Pb (111)/1L WSi2N4 junction by ML-r²SCAN+rVV10 with HSE06 band edges (remark: this method failed a lab check) => electron barrier 0.6 eV
C2/c SnNb2O6(100) on I-42d CuInS2(101) by ML-r²SCAN+rVV10 (remark: this method failed a lab check) => work of separation 0.5 J/m²
LiMgCuAl(1110) [#119] by ML-r2SCAN meta-GGA => work function 3.5 eV
Fm-3m ErAs(100) on Pmn21 AgCd2GaS4(100) by ML-r²SCAN+rVV10 with HSE06 band edges (remark: this method failed a lab check; 4f levels left out) => electron barrier 0.6 eV
Rb3(SO4)F [#5] by ML-r2SCAN meta-GGA => formation energy -2.2 eV/atom
Ag6TaVSe8 [P-4m2] by ML-r²SCAN+rVV10 (remark: without LO-TO splitting) => highest zone-center phonon frequency 304 cm-1
MgSnSb [#216] by ML-r²SCAN+rVV10, from the Fermi surface => mean plasma frequency 4.5 eV
O′3-Na3Ni2SbO6 by ML-r²SCAN+U and HSE06 => static dielectric constant 8
Ga6Ag3Te4Se2N3 [Pnma] by ML-r2SCAN meta-GGA => electronic permittivity by r2SCAN 9
CaPd(CS3)2 [#148], at T = 300 K by ML-r2SCAN meta-GGA => isotopically pure lattice thermal conductivity 1.8 W/(m K)
amorphous B22P78 by ML-r2SCAN meta-GGA (remark: a learned potential made the glass; the modulus is about 15% above a fully relaxed glass's) => Young's modulus 66 GPa
N in Ta at 650 K by ML-r2SCAN meta-GGA => free energy of segregation to grain boundaries -1.3 eV
W(110) on CoO-ended PtCoO2(01−11) (delafossite structure) by ML-r²SCAN+rVV10 (remark: this method failed a lab check) => work of separation 3.9 J/m²
NaErGeO4 [Pnma], neutral O vacancy, O-rich by ML-HSE06 hybrid DFT => formation energy 4.0 eV
HfPb2WF12 [#156] by ML-r²SCAN+U => estimated band gap 2.4 eV
cubic RuAl (110) on top of rhombohedral Sr2NBr (10-14) by ML-r²SCAN+rVV10 (remark: this method failed a lab check) => work of separation 1.3 J/m²
Rb2CsGaF6 [#225] by ML-r²SCAN+U => mean electron effective mass 0.5 m_e
Pmmn CuTe(001) on Fm-3m RbBr(100) by ML-r²SCAN+rVV10 with HSE06 band edges (remark: this method failed a lab check) => electron barrier 3.5 eV
In0.1875Ga0.8125As0.1875P0.8125–Al0.8125Ga0.1875As0.5625P0.4375 heterointerface, strained to GaAs (001) by ML-HSE06 + SOC (remark: this method failed a lab check) => hole barrier from the first layer into the second 0.3 eV
Mn3NTe [#71] by ML-r2SCAN meta-GGA => plasma frequency 1.9 eV
Au (111)/1L ZrSe2 junction by ML-r²SCAN+rVV10 => unrelaxed work of separation 0.7 J/m²
Cd2Ni11O13 [Pnn2] by ML-HSE06 hybrid DFT => estimated band gap 2.7 eV
Al3HgS [Pnma], (103) surface by ML-r²SCAN+rVV10 => work function 4.2 eV
Ca2ZnPdO5 [#36], vacancy on the Pd sublattice by ML-r²SCAN with HSE06 band edges (remark: further charges may be stable) => transition level above valence band (0/-1) 0.9 eV
Pt(V) alloy at 450 K by ML-r2SCAN meta-GGA => free energy of segregation to grain boundaries 0.0 eV
crystalline HfPd/a-ZrO2 interface, with 4.5 O/nm² at the interface by ML-r2SCAN meta-GGA (remark: a learned potential made the glass) => unrelaxed work of separation 4.4 J/m²
amorphous Ge21Mg21P32Se26 by ML-r²SCAN+rVV10 (remark: a learned potential made the glass) => Young's modulus 51 GPa
AlRuO3(15-1) [#12], from the bulk band edges by ML-r2SCAN meta-GGA => ionization energy 5.2 eV
Cr3Ag on amorphous ZrO2 by ML-r2SCAN meta-GGA (remark: a learned potential made the glass; this method failed a lab check) => effective work function 4.0 eV
amorphous Zr0.52Hf0.27Ga0.21O1.895 by ML-r²SCAN with HSE06's shift (remark: a learned potential made the glass; this method failed a lab check) => estimated Tauc gap 5.2 eV
InxAl1−xP (x = 0.125)–In0.5Al0.1875Ga0.3125P heterointerface, strained to GaP (001) by ML-HSE06 + SOC (remark: this method failed a lab check) => electron barrier from the first layer into the second 0.3 eV
HfPd3 on GaN(0001) by ML-r²SCAN with HSE06 band edges (remark: this method failed a lab check) => electron barrier 1.1 eV